These calculated values have been blurred a little, so none is exact

At the approximate HSE06 level, Y on Hf's site next to Zr on Hf's site in monoclinic HfO2 shows a location of ε(+1/0) above the valence band edge of 0.5 eV.